Estimates, from a fitted model

# ML-estimated formation enthalpy [eV per atom]; ML-estimated bulk modulus K [GPa]; ML-estimated volume per atom [Å³]; ML-estimated melting temperature [kelvins]; ML-estimated Vickers hardness [GPa]
thallium selenide (Tl$_2$Se$_3$) -0.23, 22.2, 28.1, 645, 0.60
Rh-Co compound Rh$_3$Co 0.01, 244, 13.24, 1823, 1.53
Ni19Sn12 -0.30, 145, 14.85, 1316, 6.0
S$_3$O$_8$ -1.2, 9.3, 15.18, 245, 1.88
Si$_5$N$_6$ -1.2, 256, 10.48, 2379, 32.0
K$_2$Ag$_2$GeO$_4$ -1.4, 44.4, 17.87, 1065, 2.49
rubidium sodium zirconium oxide (RbNaZrO$_3$) -2.8, 62, 16.26, 1453, 4.00
Pt-Fe compound PtFe$_2$ -0.15, 165, 13.63, 1675, 2.90